Estimated by a model fitted to DFT

| formula | symmetry | case | method | result |
|---|---|---|---|---|
| orthorhombic YF3 | - | mobile interstitial Pd with charge +2 | ML-predicted HSE06 | migration barrier 1.87 eV |
| Sc2O3 | Ia-3 | +1 state of Br atom at an interstitial site, bixbyite | ML-predicted HSE06 | activation energy for migration 1.62 eV |
| SiC | F-43m | P_i carrying total charge -1, 3C | surrogate HSE06 | hopping barrier for long-range diffusion 1.67 eV |
| CdTe | F-43m | Sn migration by the interstitial mechanism, zinc-blende, charge +2 | surrogate r2SCAN | activation energy for migration 0.95 eV |
| ZrO2 | P21/c | Ge in interstitial configuration, q = +2, monoclinic | ML-estimated HSE06 | migration barrier 2.86 eV |
| CaF2 | - | Hf_Ca–V_Ca complex with charge -2, fluorite-type | ML-predicted r2SCAN | migration barrier 2.51 eV |
| θ-Al2O3 | - | Cu on Al moving with a neighbouring V_Al in the -4 charge state | ML-estimated r2SCAN | migration barrier 2.12 eV |
| AlN | P63mc | Ar migration by the interstitial mechanism, wurtzite, charge 0 | ML-r2SCAN | migration barrier 0.88 eV |
| HfO2 | P21/c | migration of interstitial N, monoclinic, charge -1 | ML-estimated r2SCAN | migration barrier 1.97 eV |
| rhombohedral LaAlO3 | - | interstitial Mo, q = +6 | ML-predicted HSE06 | diffusion barrier 3.56 eV |
| Y3Al5O12 | Ia-3d | Br migration by the interstitial mechanism, garnet, charge +1 | estimated HSE06 | migration barrier 1.14 eV |
| GeO2 | P3121 | P migration by the interstitial mechanism, α-quartz, charge +3 | ML-estimated r2SCAN | rate-limiting migration barrier 1.52 eV |